Estimates for ideal, clean interfaces

Compound, Functional, Remark, Interfacial work of separation [J/m2]
P4132 Nb3Al2C(100)/Fm-3m InTe(100) stack, ML-predicted r²SCAN+rVV10, -, 1.83
P4/mbm V3B2(110)/R-3m Ti5Al2C3(0001) stack, ML-predicted r²SCAN+rVV10, -, 5.37
Pm-3m ZrRh3(100) on I-4 Ni3P(100), ML-predicted r²SCAN+rVV10, -, 4.04
P63/mmc SrAgP(10-10)/Fd-3m Si(100) stack, ML-predicted r²SCAN+rVV10, -, 1.62
C2/m NbAs2(001)/P-4m2 AlInAs2(100) [zincblende (110)] stack, ML-predicted r²SCAN+rVV10, this method failed a lab check: work of separation, 1.52
F-43m GaP(110)/I4/mmm Tb2O2Te(101) stack, ML-predicted r²SCAN+rVV10, -, 0.72
Pm-3m VTc(110)/Cmcm ScGe(010) stack, ML-predicted r²SCAN+rVV10, -, 3.07
Pm-3m Ba3SnO(110)/I4/mmm TiAl3(112) stack, ML-predicted r²SCAN+rVV10, -, 0.94
P63/mmc Ta4AlC3(0001)/F-43m GaAs(110) stack, ML-predicted r²SCAN+rVV10, this method failed a lab check: work of separation, 2.81
Pnma TiB(001)/R-3m KLaS2(0001) stack, ML-predicted r²SCAN+rVV10, this method failed a lab check: work of separation, 0.43
Pb(111)/PdSi(011) interface, ML-predicted r²SCAN+rVV10, "this method has passed no lab check, and failed one on pairs that react", 1.39
Fm-3m NiSi2(111)/P63/mcm Hf5Si3(0001) stack, ML-predicted r²SCAN+rVV10, -, 3.33
I4/mcm Ta2B(001)/Fd-3m LaPt2(100) stack, ML-predicted r²SCAN+rVV10, -, 3.8
Pm-3n Mo3Ge(110)/Fm-3m Pd(100) stack, ML-predicted r²SCAN+rVV10, -, 4.82
Pnma SrNbO3(010)/Pnma Ru2Si(001) stack, ML-predicted r²SCAN+rVV10, -, 2.79
Fm-3m CaF2(111)/Cmc21 Al4CO4(110) stack, ML-predicted r²SCAN+rVV10, -, 1.32
Pm-3m TmTl(111)/P42/mnm RuO2(110) stack, ML-predicted r²SCAN+rVV10, -, 4.17
Pnma TiSi(001)/P63/mmc NbSe2(0001) stack, ML-predicted r²SCAN+rVV10, -, 1.23
P-6m2 TaN(10-11)/P-43m Cu3VSe4(110) stack, ML-predicted r²SCAN+rVV10, this method failed a lab check: work of separation, 2.12
P63/mmc La(0001)/R-3m YOF(01-12) stack, ML-predicted r²SCAN+rVV10, this method failed a lab check: work of separation, 1.42
Pm-3n Mo3Si(110) on Pm-3m ZrRh3(110), ML-predicted r²SCAN+rVV10, -, 5.65
I4/mcm Mo2B(001) on C2/m As2Te3(001), ML-predicted r²SCAN+rVV10, this method failed a lab check: work of separation, 3.36
P42/mnm CrO2(110)/F-43m GaSb(100) stack, ML-predicted r²SCAN+rVV10, this method failed a lab check: work of separation, 1.12
C2/m TaSb2(10-1)/Pbcn Mo2C(101) stack, ML-predicted r²SCAN+rVV10, -, 2.28
Fm-3m HfC(100)/P-3m1 CaMg2Bi2(10-11) stack, ML-predicted r²SCAN+rVV10, this method failed a lab check: work of separation, 0.76
Pnnm Pd2B(010)/P-421c Pd4S(100) stack, ML-predicted r²SCAN+rVV10, -, 3.18
P6/mmm NdGa2(10-11)/R-3m Sb(0001) stack, ML-predicted r²SCAN+rVV10, -, 0.99
Fd-3m LaNi2(110)/R-3m RbHoO2(10-14) stack, ML-predicted r²SCAN+rVV10, this method failed a lab check: work of separation, 1.29
P6/mmm YB2(11-20)/Fm-3m TiC(100) stack, ML-predicted r²SCAN+rVV10, -, 2.3
Pa-3 RuS2(100)/P63/mmc InGaO3(0001) stack, ML-predicted r²SCAN+rVV10, -, 1.26
F-43m HoNiSb(110) on P42/mnm CoF2(100), ML-predicted r²SCAN+rVV10, -, 1.54
I4/mcm Zr2Ni(211)/I4/mmm NbGa3(101) stack, ML-predicted r²SCAN+rVV10, -, 3.62